Calculated results with some random noise added

4H-SiC, N incorporated on the C sublattice complexed with a Si antisite on the C site
functional: approximate HSE06
association energy (N(C)^+ + Si(C)^0 + 2 e⁻ -> (N(C)-Si(C))^-, > 0 is attractive): 0.25 eV

polar orthorhombic HfO2 [Pca21], F incorporated on the O sublattice complexed with an interstitial H atom
functional: approximate HSE06
association energy (E_F = E_v + E_g/2, > 0 is attractive): -0.27 eV